Approximate values from a learned model for known or invented materials (not calculations)

Calculations on Hf(TeO₃)₂ (#4) with ML-r2SCAN+rVV10 yield an effective mass of holes of 3.5 mₑ.
Calculations on Ba(OH)Br (#62) with ML-r2SCAN yield an effective mass of holes of 3.10 mₑ.
Calculations on Mo₂(ClO₄)(Cl₂O₇) (#2) with ML-r2SCAN+U yield an effective mass of holes of 7.1 mₑ.
Calculations on CdMgInOF₅ (#14) with ML-r2SCAN+rVV10, averaged at 300 K yield an avg. mh* of 6.9 mₑ.
Calculations on Lu2Ga3B3N8 (P3m1) with ML-r2SCAN yield an effective mass of holes of 1.59 mₑ.
With ML-r2SCAN, we obtain for SrCaP₃O₂N₅ (#14) an effective mass of holes of 2.96 mₑ.
With ML-r2SCAN+rVV10, we obtain for Ba2TeO (R-3m) an effective mass of holes of 0.79 mₑ.
Calculations on KRbO (#146) with ML-r2SCAN+rVV10 yield an effective mass of holes of 6.8 mₑ.
Calculations on Sm2NiGe2PtI7Br7 (Cmc21) with ML-r2SCAN+rVV10 yield an effective mass of holes of 1.46 mₑ.
With ML-r2SCAN+rVV10, we obtain for C₆H₁₇Cl₂N₃O₅Pt (#2) an effective mass of holes of 15.7 mₑ.
Calculations on Ca₃Cd₃GeBr₁₄ (#166) with ML-r2SCAN+rVV10 yield an effective mass of holes of 3.4 mₑ.
With ML-r2SCAN, we obtain for HgV2Se6 (Pbca) an effective mass of holes of 2.18 mₑ.
Calculations on CaLaTaMn₁₀Be₃O₁₈ (#14) with ML-r2SCAN+U yield an effective mass of holes of 7.4 mₑ.
With ML-r2SCAN+U, we obtain for Sr₄V₂C₃F₃₀ (#147) an effective mass of holes of 22.3 mₑ.
With ML-r2SCAN, we obtain for Np₆Ti₂SnO₁₈ (#71) an effective mass of holes of 18.2 mₑ.
Calculations on Ba₄MgCdAs₄ (#59) with ML-r2SCAN+rVV10 yield an effective mass of holes of 0.65 mₑ.